Estimates, from a fitted model

For the model, Na3UO3N (space group Pmn21, #31) gets an ML-estimated energy of formation of -2.18 eV/atom.